Estimated by a model fitted to DFT

zinc-blende ZnS, Se interstitial migration, charge state -2 by ML-estimated HSE06 -> migration barrier 1 eV
β-gallium(III) oxide, Li at an interstitial site next to C incorporated on the Ga sublattice by ML-predicted HSE06 -> binding energy Eb for EF at midgap (energy released on pairing) 0.38 eV
4H-SiC in P63mc, Hf on Si's site next to interstitial Cl by ML-predicted HSE06 (remark: shallow levels aren't counted) -> (+/-) transition level above the valence band 2.38 eV
hafnia (HfO2) in #29, Sn incorporated on the Hf sublattice next to La incorporated on the Hf sublattice by surrogate HSE06 -> binding energy Eb for La_{Hf}^{-} + Sn_{Hf}^{2-} -> (La_{Hf}–Sn_{Hf})^{3-} (energy released on pairing) -0.05 eV
monoclinic ZrO2 in P21/c, Ta on Zr's site next to Ti on Zr's site by surrogate HSE06 (remark: shallow levels aren't counted) -> (-/2-) double acceptor level above the valence band 5.14 eV
alpha-germanium, substitutional Zn impurity next to a substitutional In impurity by ML-estimated HSE06 -> binding energy Eb for In_{Ge}^{-} + Zn_{Ge}^{2-} + h⁺ -> (In_{Ge}–Zn_{Ge})^{2-} (energy released on pairing) -0.27 eV
α-Al2O3 in R-3c, Mg on Al's site next to interstitial Li by ML-predicted HSE06 -> binding energy Eb for neutral defects (energy released on pairing) 7.96 eV
GaN in P63mc, Nb migration by the interstitial mechanism, wurtzite, charge +3 by surrogate HSE06 -> migration barrier 1.74 eV
wurtzite ZnO in P63mc, Ge on Zn's site next to interstitial Li by surrogate HSE06 -> binding energy Eb for Ge_{Zn}^{0} + Li_{i}^{+} -> (Ge_{Zn}–Li_{i})^{+} (energy released on pairing) 0.09 eV
cuprite copper(I) oxide, Sb interstitial migration, charge state +5 by ML-r²SCAN -> migration barrier 1.45 eV
tetragonal tin monoxide, Te interstitial migration, charge state 0 by surrogate HSE06 -> migration barrier 0.63 eV
anatase TiO2 in I41/amd, Ca on Ti's site next to Nb on Ti's site by ML-predicted HSE06 -> binding energy Eb for neutral defects (energy released on pairing) 2.41 eV